compound & space group & system & theory & remark & ionization potential [eV] \\
\hline
Ba8Sb10O27 & R3, No. 146 & (11-20) surface plane & ML-DFT (r2SCAN) & - & 4.67 \\
K3AgO & P63/mmc, No. 194 & (10-10) surface plane & ML-r2SCAN+rVV10 & - & 2.76 \\
K3BrCl2 & Immm, No. 71 & (001) surface plane & ML-r2SCAN+rVV10 & - & 6.27 \\
RbH12C7S2N11O5 & P21/c, No. 14 & (112) surface plane & ML-r2SCAN+rVV10 & - & 6.49 \\
SrBi2Te4 & R-3m, No. 166 & (0001) surface plane & ML-r2SCAN+rVV10 & - & 5.76 \\
CoFe2S3 & Pmmn, No. 59 & (001) surface plane & ML-DFT (r2SCAN) & - & 5.41 \\
BiAlRuO6 & P42nm, No. 102 & (100) surface plane & ML-DFT (r2SCAN) & - & 6.90 \\
Al2S3 & R-3c, No. 167 & (0001) surface plane & ML-r2SCAN+rVV10 & - & 7.36 \\
CaTiN2 & Pna21, No. 33 & (100) surface plane & ML-r2SCAN+rVV10 & - & 3.27 \\
Li2CdAl2O2N2 & P42/m, No. 84 & (121) surface plane & ML-DFT (r2SCAN) & - & 4.46 \\
Ca16Lu8Ta7NbO48 & P-1, No. 2 & (100) surface plane & ML-DFT (r2SCAN) & - & 5.69 \\
NaLiZrSe3 & P21/m, No. 11 & (013) surface plane & ML-DFT (r2SCAN) & - & 5.17 \\
RbLiNb2B2MoO12 & C2/m & (15-1) surface & ML-DFT (r2SCAN) & - & 6.80 \\
K2Ga2Bi2O7 & P-3m1, No. 164 & (0001) surface plane & ML-DFT (r2SCAN) & - & 4.82 \\
Sr3In2F12 & Ia-3d & (100) surface & ML-DFT (r2SCAN) & - & 8.07 \\
SrNi8P2Se7O8 & P1, No. 1 & (1-11) surface plane & ML-r2SCAN+U & - & 5.47 \\
Y2Co2O3Se2 & I4/mmm, No. 139 & (105) surface plane & ML-DFT (r2SCAN) & - & 4.30 \\
Ge2SiS6 & Fdd2, No. 43 & (010) surface plane & ML-r2SCAN+rVV10 & - & 6.22 \\
YTe4As9 & Imma, No. 74 & (013) surface plane & ML-DFT (r2SCAN) & - & 4.90 \\
WSbO5 & Pc, No. 7 & (111) surface plane & ML-r2SCAN+rVV10 & - & 7.04 \\
Sr3Bi2S6 & R-3m, No. 166 & (0001) surface plane & ML-r2SCAN+rVV10 & - & 6.69 \\
C15H9Cl2NO3 & P-1, No. 2 & (12-1) surface plane & ML-r2SCAN+rVV10 & - & 5.70 \\
SmNbO4 & P2/c, No. 13 & (010) surface plane & ML-DFT (r2SCAN) & 4f levels left out & 7.58 \\
NaPbBiO4 & Pnma, No. 62 & (112) surface plane & ML-DFT (r2SCAN) & - & 5.87 \\
Mg2SiTe4 & P21/m, No. 11 & (10-1) surface plane & ML-r2SCAN+rVV10 & - & 5.12 \\
InSCl & P3m1, No. 156 & (20-21) surface plane & ML-r2SCAN+rVV10 & - & 7.17 \\
NbBO4 & I-4, No. 82 & (100) surface plane & ML-DFT (r2SCAN) & - & 8.94 \\
CeOF2 & P63/mmc & (0001) surface & ML-r2SCAN+rVV10 & - & 8.45 \\
KRbBeV2O7 & C2/c & (001) surface & ML-r2SCAN+U & - & 6.33 \\
ordered ZnTe0.25Se0.75 & R3m, No. 160 & (11-20) surface plane & ML-r2SCAN+rVV10 & - & 5.56 \\
Na2AgSiO4 & P4/nmm, No. 129 & (001) surface plane & ML-DFT (r2SCAN) & - & 3.92 \\
TlBTi4O10 & I4/m, No. 87 & (001) surface plane & ML-DFT (r2SCAN) & - & 6.72 \\